ML-r2SCAN+rVV10 predicts that Cs2AcSmPa4O14 (space group P-1) has a shear elastic modulus of 38 GPa. ML-r2SCAN with hybrid band edges predicts that the a-SiO1.71N0.19/GaN insulator-semiconductor interface (remark: a learned potential made the glass; this method failed a lab check) has a conduction-band edge of Si1O1.71N0.19 above that of GaN of 3.8 eV.